To the reader: each result here is what a machine-learned model estimates the named functional would give, not a calculation or measurement. Some random noise has been added.

Question: For Pt at an interstitial site at the Ir/Si(110) interface (remark: an idealized interface), what is the segregation energy (minimum dopant energy over interface sites minus its energy within the semiconductor) in estimated r2SCAN? Answer: -1.90 eV.
Within the estimated r2SCAN approximation, the dopant segregation energy (positive if the dopant prefers the semiconductor interior to every interface site) for interstitial Al in the interfacial region of TiAl2/Si(110) (remark: an idealized interface) takes the value -2.14 eV.
Using estimated r2SCAN, we find that the segregation energy per dopant atom for an interstitial Fe atom at the PtSn/Si(110) interface (remark: an idealized interface) is -1.9 eV.
For an interface between amorphous Ta0.7Ga0.3O2.2 and Si(001) containing the Cu interstitial (remark: an idealized interface; a learned potential made the glass), the segregation energy per atom (most stable interface position minus a position inside the semiconductor) at the estimated r2SCAN level of theory is about -0.79 eV.
For the Sn_Ge substitutional defect at the interface of Ge(110) with an overlayer of ZrRh3 (remark: an idealized interface), the minimum segregation energy (interface minus semiconductor interior, at the most favourable site) at the estimated r2SCAN level of theory is -0.13 eV.
With estimated r2SCAN, the minimum segregation energy (interface minus semiconductor interior, at the most favourable site) for one B atom in an interstitial position at the boundary between SiGe(110) and a film of Tl (remark: an idealized interface) is -2.1 eV.
Result for the amorphous Ti0.6Zn0.4O1.6/SiGe(001) interface with one Be atom in place of a host Si atom (remark: an idealized interface; a learned potential made the glass), estimated r2SCAN level, segregation energy (final minus initial energy as the dopant leaves the semiconductor interior for the best interface site): -1.4 eV.
We report the estimated r2SCAN segregation energy per dopant atom for an interstitial Ti atom at the buried interface of ErBi (relaxed from COD 1539423)-covered Si(110) (remark: an idealized interface) as -1.8 eV.
According to estimated r2SCAN, the segregation energy (dopant energy at the best interface site minus that inside the semiconductor) for YSi on Ge(110) with S occupying one Ge site at the interface (remark: an idealized interface) equals -3.2 eV.
Here the segregation energy (minimum dopant energy over interface sites minus its energy within the semiconductor) for a single Bi atom replacing Si at an interface site in the CoSi (FeSi type)/SiGe(110) stack (remark: an idealized interface) is given by estimated r2SCAN as -0.89 eV.
Note on V3Si on SiGe(110) with substitutional Be at the interface (remark: an idealized interface): segregation energy (minimum dopant energy over interface sites minus its energy within the semiconductor) with estimated r2SCAN is -1.00 eV.
The estimated r2SCAN value of the segregation energy (dopant energy at the best interface site minus that inside the semiconductor) for an extra W atom between lattice sites at the Ge(001) face beneath a layer of ZrSi (remark: an idealized interface) is -4.5 eV.
As for a substitutional Be atom at an interface site in the Hf5Ge3/SiGe(001) stack (remark: an idealized interface), the dopant segregation energy (positive if the dopant prefers the semiconductor interior to every interface site) with estimated r2SCAN comes out at -2.29 eV.
For an interstitial Ta atom sitting between the Sc3Si5 film and the Si(001) surface (remark: an idealized interface), the bulk-to-interface transfer energy (dopant energy at the best interface site minus that in the semiconductor) at the estimated r2SCAN level of theory is -2.0 eV.
With exchange and correlation described by estimated r2SCAN, the segregation energy (best interface site versus semiconductor bulk, negative values favour pile-up) for the F_i defect located at the Si(110)/Sr (fcc) boundary (remark: an idealized interface) is -4.80 eV.
According to estimated r2SCAN, the segregation energy per dopant atom for B on a host lattice site located at the SiGe(001)/NbSi2 boundary (remark: an idealized interface) equals -0.6 eV.
Here the solute segregation energy (energy with the dopant at its preferred interface site less that with it in the semiconductor) for an interface between Hf2Au and Si(110) containing substitutional Zn (remark: an idealized interface) is given by estimated r2SCAN as about -1.7 eV.
Question: For a substitutional Mg atom at an interface site in the Y/Ge(001) stack (remark: an idealized interface), what is the solute segregation energy (energy with the dopant at its preferred interface site less that with it in the semiconductor) in estimated r2SCAN? Answer: -1.5 eV.
